Approximate values: calculated results with some random noise added.

In this work, the trap level Et − Ev (4-/5-) for Ta on Hf's site next to Y on Hf's site in HfZrO4 (Pc, an ordered alloy) (remark: some electrons of Ta_Hf–Y_Hf(-4) may be the host's own; some electrons of Ta_Hf–Y_Hf(-5) may be the host's own; Ta_Hf–Y_Hf(-5) may not be converged) at the approximate r2SCAN meta-GGA level is 4.20 eV.
For the trap level Et − Ev (3+/2+) for the N–Si complex (NO–SiZr) in m-ZrO₂, the approximate r2SCAN meta-GGA value is 1.5 eV.
Question: For the N–Sc complex (NO–ScHf) in HfZrO₄ (Pc, chemically ordered alloy), what is the trap level Et − Ev (+/0) in approximate HSE06 hybrid DFT? Answer: 3.15 eV.
The approximate HSE06 hybrid DFT trap level Et − Ev (2+/+) for N on C's site next to O on C's site in 3C-SiC (F-43m) is 1.5 eV.
The approximate r2SCAN meta-GGA data give the trap level Et − Ev (2+/+) for the Sn–Sn complex (SnC–SnC) in cubic diamond (C) (remark: Sn_C–Sn_C(+2) may not be converged; Sn_C–Sn_C(+1) may not be converged) as 0.26 eV.
Within the approximate PBE0 approximation, the trap level Et − Ev (2+/0) for Sr on Hf's site next to a vacancy of O in HfO2 (Pca21) (remark: the host may rearrange around Sr_Hf–v_O(+2)) takes the value about 1.03 eV.
The trap level Et − Ev (0/-) that approximate PBE0 assigns to the Al–Fe complex (AlGa–FeGa) in β-Ga₂O₃ (C2/m) is about 4.2 eV.
Estimated trap level Et − Ev (2+/0) for the Ge–Si complex (GeAl–SiAl) in α-Al₂O₃ (approximate PBE0): 5.07 eV.
Here the trap level Et − Ev (4-/6-) for the Si–Ta complex (SiHf–TaHf) in HfO₂ (Pca2₁) (remark: some electrons of Si_Hf–Ta_Hf(-4) may be the host's own; some electrons of Si_Hf–Ta_Hf(-6) may be the host's own; Si_Hf–Ta_Hf(-6) may not be converged; the host may rearrange around Si_Hf–Ta_Hf(-6); the host may rearrange around Si_Hf–Ta_Hf(-4)) is given by approximate PBE0 as 6.3 eV.
Property: trap level Et − Ev (+/0); system: the Y–Y complex (YAl–YAl) in α-Al₂O₃; approximate r2SCAN meta-GGA value: about 0.06 eV.
Approximate HSE06 hybrid DFT | the Y–H complex (Y_Al–Hᵢ) in α-Al₂O₃ (R3̄c) | trap level Et − Ev (+/-) | 5.15 eV
According to approximate r2SCAN meta-GGA, the trap level Et − Ev (2+/+) for a La-on-Hf substitution (LaHf) in polar orthorhombic HfO₂ (Pca2₁) (remark: the host may rearrange around La_Hf(+1); the host may rearrange around La_Hf(+2)) equals about -0.15 eV.
Density functional theory with approximate PBE0 puts the trap level Et − Ev (2+/0) for the Sc–H complex (Sc_Mg–Hᵢ) in MgO (Fm3̄m) at 3.72 eV.
The trap level Et − Ev (+/0) that approximate HSE06 hybrid DFT assigns to the Ga–Sn complex (GaSi–SnSi) in diamond cubic Si (remark: Ga_Si–Sn_Si(+1) may not be converged) is 0.2 eV.
What does approximate r2SCAN meta-GGA give for the trap level Et − Ev (0/-) of the C–F complex (C_O–Fᵢ) in monoclinic ZrO₂ (P2₁/c) (remark: C_O–F_i(0) can rearrange into a lower defect; the host may rearrange around C_O–F_i(0); C_O–F_i(-1) can rearrange into a lower defect; the host may rearrange around C_O–F_i(-1); C_O–F_i can rearrange into a lower defect)? 3.29 eV.
Approximate HSE06 hybrid DFT | the C–C complex (CO–CO) in baddeleyite-type HfO₂ (remark: C_O–C_O(+8) may not be converged; C_O–C_O(+6) may not be converged; the host may rearrange around C_O–C_O(+8); a level of C_O–C_O may be missing) | trap level Et − Ev (8+/6+) | 0.41 eV
